Learned estimates of DFT results.

Calculations on CeAg₃Cl₇ in Cm, monoclinic with ML-HSE06 yield a predicted bandgap of 1.52 eV.
Calculations on V_Se in Ag₂HgZrSe₂S₂ in C2, monoclinic (in the growth regime where the defect forms most readily) with ML-r2SCAN with HSE06 band edges (remark: further charges may be stable) yield a defect formation energy at mid-gap of 1.53 eV.
Calculations on TiGe₃O₈ in Pmma, orthorhombic with ML-r2SCAN yield a B0 of 255 GPa.
With ML-r2SCAN, we obtain for the Y₂PO₆ (001) surface in P2₁2₁2₁, orthorhombic an E_surf of 0.88 J m-2.